Estimates, from a fitted model

For each compound: ML-estimated bulk modulus [GPa]; ML-estimated thermal conductivity κ [W/(cm K)]; ML-estimated highest zone-center phonon frequency [cm⁻¹]
La3AlS6 | 69 0.0141 426
KFe₄Bi₁₂ | 49.5 0.0245 174
antimonyl iodide | 25.8 0.0151 519
CoSrO₂ | 97 0.0343 619
Fe₂Te₅O₁₃ | 55 0.0220 810
CuRh2 | 209 0.61 251
Ge₀.₇SePb₀.₃ | 36.7 0.0067 213
Sb₂SeO₂ | 53 0.0149 481
V₀.₉₇Ge₀.₁₆Sb₁.₈₄ | 91 0.0172 276
Cr₇S₁₀ | 75 0.0422 372
ScSr₃AsP₂ | 49.9 0.0137 316
Pr₂BaNaSb₃ | 38.9 0.0094 189
TiB12 | 229 0.481 1068
Lu2RuPdSb2 | 114 0.067 210
Ni₄CeSb₁₂ | 87 0.072 232
Fe₀.₈₆Ni₀.₁₄ | 147 0.67 311
MoRb₂O₃ | 42.0 0.0205 778
Mn₆Er₂Te₅Se₃O₂₅ | 56 0.0123 809
P₀.₁₆As₁.₈₄CoO₄ | 53 0.0242 901
MoLi₃N₃ (Cc, #9) | 58 0.054 935
Re₂O | 340 0.289 446
LaSiB3O8 | 127 0.0417 1376
YRb₂Cl₅ | 15.7 0.0098 281
FeNi3Sb2 (I4mm) | 138 0.193 251